Machine-learning estimates, not calculations

With ML-predicted r2SCAN, we obtain for interstitial Mn carrying total charge +2 in GaSb (F-43m) (zinc-blende) an energy barrier for diffusion (excluding formation) of 0.62 eV.